Estimates from a network trained on simulations for materials that may not exist (not simulated directly)

At the ML-HSE06, on the structure from r2SCAN+U level, SrLaNiTaO6 [Pc] shows an ion-clamped dielectric constant of 4.33. According to ML-r2SCAN, double perovskite Sr2CaMoO6 has an ion-clamped dielectric constant of 4.31. According to ML-r2SCAN, LaY3N4 [Cmcm] has a high-frequency dielectric constant ε∞ (r2SCAN) of 9.3. According to ML-HSE06, Na2HoF5 [C222] has an ion-clamped dielectric constant of 1.95. At the ML-r2SCAN level, K2CaI4 [Pbam] shows an ion-clamped dielectric constant of 3.10. According to ML-HSE06, Sr2P2O7 [P-1] has an ion-clamped dielectric constant of 2.62. According to ML-r2SCAN, CuCdGeO4 [P4122] has a high-frequency dielectric constant ε∞ (r2SCAN) of 4.67. At the ML-r2SCAN+rVV10 and PBEsol level, Sr2BiI [Fd-3m] shows an ion-clamped dielectric constant of 7.06.